Approximate values from a learned model (not first-principles results).

Zr3OF(11-23) surface (R-3) / ML-DFT (r2SCAN) / surface energy 1.3 J/m²
Y3Rb2KTe6O18(40-1) surface (Cm) / ML-DFT (r2SCAN) / surface energy 0.5 J/m²
Mg4Sn3Os(HPO4)4(PO4)4·8H2O(001) surface (P1) / ML-DFT (r2SCAN) / surface energy 0.4 J/m²
intermetallic Os4Ga13(010) surface (C2/m) / ML-DFT (r2SCAN) / surface energy 1.3 J/m²
intermetallic ZrVW(011) surface (Imma) / ML-DFT (r2SCAN) / surface energy 2.7 J/m²
NiRh2P7F24(02-21) surface (R3m) / ML-r2SCAN+rVV10 / surface energy 0.1 J/m²
zirconium aluminum selenide (Zr3AlSe3) (P2_1/m), (100)-oriented surface / ML-DFT (r2SCAN) / surface energy 0.4 J/m²
CuFeTeS (P3m1), (0001) surface / ML-DFT (r2SCAN) / surface energy 0.3 J/m²
V3Ru4 (Immm), (110) surface / ML-DFT (r2SCAN) / surface energy 2.7 J/m²
intermetallic WZn6(111) surface (Fm-3m) / ML-DFT (r2SCAN) / surface energy 1.4 J/m²
HgCu2SiTe2S2(110) surface (C2) / ML-r2SCAN+rVV10 / surface energy 0.5 J/m²
indium telluride (InTe2) (Pa-3), (100)-oriented surface / ML-DFT (r2SCAN) / surface energy 0.1 J/m²